Surrogate-model predictions

ZrGe(001) deposited on BaNbO3(110) was studied in surrogate r²SCAN+rVV10, where its work of separation equals 1.3 J/m².
Fm-3m Al(110) on I-42d CdSnAs2(110) was studied in surrogate r²SCAN+rVV10 (remark: this method failed a lab check: work of separation), where its work of separation equals 1 J/m².
I4/mmm TiGa3(001) on Pm-3m Ba3SnO(110) was studied in surrogate r²SCAN+rVV10, where its work of separation equals 1.1 J/m².
Within surrogate r²SCAN+rVV10, SrGa4(101) deposited on CoSn2(100) is found to have a work of separation of 1.5 J/m².
Within surrogate r²SCAN+rVV10, Ti2N(110) deposited on GeS(100) (remark: this method failed a lab check: work of separation) is found to have a work of separation of 3.3 J/m².
I41/amd Mo2N(001) on Pnnm CaCl2(010) was studied in surrogate r²SCAN+rVV10 (remark: this method failed a lab check: work of separation), where its work of separation equals 0.6 J/m².
Within surrogate r²SCAN+rVV10, Fd-3m ScNi2(100) on I4/mcm Nb5Si3(100) is found to have a work of separation of 4.1 J/m².
cubic GeTe(110) deposited on RbI(110) was studied in surrogate r²SCAN+rVV10, where its work of separation equals 0.2 J/m².
Within surrogate r²SCAN+rVV10, K2Se(110) deposited on Ca3SiO(001) is found to have a work of separation of 0.6 J/m².
P63/mmc NbSe2(0001) on Pm-3m UO3(100) was studied in surrogate r²SCAN+rVV10 (remark: this method failed a lab check: work of separation), where its work of separation equals 0.3 J/m².
trigonal La2O3(01-11) deposited on NiCl2(0001) was studied in surrogate r²SCAN+rVV10, where its work of separation equals 0.4 J/m².
PtSi(011) deposited on PdGe(011) was studied in surrogate r²SCAN+rVV10, where its work of separation equals 2.7 J/m².